Learned estimates of DFT results for materials that may not exist.

When TaON (100) covered by KMgF3 (100) is calculated with ML-r2SCAN+rVV10 (remark: this method failed a lab check), the work of separation W_sep is 0.9 J/m2.
We ran ML-r2SCAN+rVV10 on Ga21B3Sb16P8 in Cc, No. 9 and found that its m_e* is 0.25 m_e.